1. CsEuP4O12 (P2_1/c), (100) facet, from the bulk band edges: ML-HSE ionization energy 8.97 eV
2. Zn2Ga2Se2S3 (P-3m1), (10-12) facet, from the bulk band edges: ML-HSE ionization energy 6.06 eV
3. AcP3O9 (C2221), (011) surface, from the bulk band edges: ML-HSE ionization energy 9.13 eV
4. potassium tetrasulfide (KS2) (I-42d), (001) facet, from the bulk band edges: ML-r²SCAN ionization energy 4.12 eV
5. Zr15SnO32 (P1), (001) facet, from the bulk band edges: ML-r²SCAN ionization energy 7.46 eV
6. Ruddlesden–Popper NaNdTiO4 (P4/nmm), (101) facet, from the bulk band edges: ML-HSE (remark: 4f levels left out) ionization energy 6.01 eV
7. orthorhombic SmVO3, (001) facet, from the bulk band edges: ML-HSE (remark: 4f levels left out) ionization energy 4.76 eV
8. Sn2O3 (Pnma), (001) surface, from the bulk band edges: ML-r2SCAN+rVV10 ionization energy 5.51 eV
9. ordered Cd0.5Mg0.5S (Pmc2_1), (110) facet, from the bulk band edges: ML-r²SCAN ionization energy 6.61 eV
10. ordered Si0.5Ge0.5SeN (Cc), (010) facet, from the bulk band edges: ML-HSE ionization energy 6.20 eV
11. CuInGa4Se8 (P-42m), (001) facet, from the bulk band edges: ML-r2SCAN+rVV10 ionization energy 5.28 eV
12. CsAlTe3 (P2_1/c), (001) facet, from the bulk band edges: ML-r²SCAN ionization energy 4.48 eV
13. zinc(II) nitrate (Zn(NO3)2) (R-3), (0001) facet, from the bulk band edges: ML-r²SCAN ionization energy 8.12 eV
14. P2Se9 (P-1), (01-1) surface, from the bulk band edges: ML-HSE ionization energy 6.03 eV
15. Ca2Ti3Fe2Sb2O16 (C2/m), (110) surface, from the bulk band edges: ML-r²SCAN ionization energy 6.99 eV
16. Pb2BiVO6 (P21/c), (102) surface, from the bulk band edges: ML-r2SCAN+rVV10 ionization energy 5.49 eV
17. CaAgCoF6 (C2), (001) facet, from the bulk band edges: ML-HSE ionization energy 7.65 eV
18. CuZn2AlSe4 (I-42m), (102) surface, from the bulk band edges: ML-r²SCAN ionization energy 5.42 eV
19. SnNdCuS3 (Pnma), (100) facet, from the bulk band edges: ML-HSE (remark: 4f levels left out) ionization energy 5.24 eV
20. Ca12V7WO32 (P1), (001) facet, from the bulk band edges: ML-r2SCAN+U ionization energy 3.59 eV
21. Ba2UO2N2 (P3221), (0001) surface, from the bulk band edges: ML-r²SCAN ionization energy 2.38 eV
22. SrLi2In2HgF12 (Cmc2_1), (110) facet, from the bulk band edges: ML-r²SCAN ionization energy 8.35 eV
23. ordered Mg0.2Hg0.4Cd0.4Se (I-4m2), (116) facet, from the bulk band edges: ML-HSE ionization energy 6.05 eV
24. sinnerite (Cu6As4S9), (11-1) facet, from the bulk band edges: ML-r2SCAN+rVV10 ionization energy 4.99 eV
25. Cu2MgTiO4 (C2/m), (201) facet, from the bulk band edges: ML-HSE ionization energy 5.50 eV
26. SnO2 (C2/c), (110) surface, from the bulk band edges: ML-HSE ionization energy 8.83 eV
27. Ca4HgO5 (C2/m), (110) facet, from the bulk band edges: ML-HSE ionization energy 4.97 eV
28. Ba3Fe2O6 (I4/mmm), (105) surface, from the bulk band edges: ML-HSE ionization energy 4.50 eV
29. C8H8N2O4 (P-1), (001) surface, from the bulk band edges: ML-HSE ionization energy 6.57 eV
30. Ba4Ta2O9 (P6_3/m), (0001) facet, from the bulk band edges: ML-HSE ionization energy 4.14 eV
31. Cd3TiO5 (P4/nmm), (103) facet, from the bulk band edges: ML-HSE ionization energy 6.40 eV
32. copper(II) stannate (CuSnO3) (Pmma), (001) facet, from the bulk band edges: ML-r2SCAN+rVV10 ionization energy 6.91 eV